Output of a DFT surrogate (not simulated directly).

When Ag(001)/Pt$_{2}$Si(100) is calculated with ML-r2SCAN+rVV10 (remark: this method failed a lab check), the work of separation W$_{sep}$ is 2.43 J m⁻².
When a (11$\bar{2}$4) slab of ordered SnTa$_{0.5}$Nb$_{0.5}$S$_{2}$ (space group P$\bar{6}$m2, No. 187) is calculated with ML-r2SCAN+rVV10, the work function is 4.44 eV.